Machine-learning estimates, not calculations

{"formula": "Cmcm LaRh(010) on Im-3m V(110)", "xc": "ML-estimated r²SCAN+rVV10", "work of separation per unit area [J m-2]": 2.9}
{"formula": "Ag₃Sn (100)/WB₂ (0001)", "xc": "ML-estimated r²SCAN+rVV10", "work of separation per unit area [J m-2]": 3.5}
{"formula": "TiAl (110)/PdGa (110)", "xc": "ML-estimated r²SCAN+rVV10", "work of separation per unit area [J m-2]": 3}
{"formula": "Ni₂B (110)/K₂PdCl₄ (201)", "xc": "ML-estimated r²SCAN+rVV10", "remark": "this method failed a lab check: work of separation", "work of separation per unit area [J m-2]": 1.2}